Approximate values from a learned model for known or invented materials (not first-principles results):

| Compound | Symmetry | Case | Functional | Result |
|---|---|---|---|---|
| Hf6IrSn2 | P-62m | - | ML-r²SCAN | formation enthalpy -0.53 eV per atom |
| Cr | Im-3m | dilute solid solution of lanthanum | ML-r²SCAN | heat of solution with respect to the pure elemental solute 4.81 eV |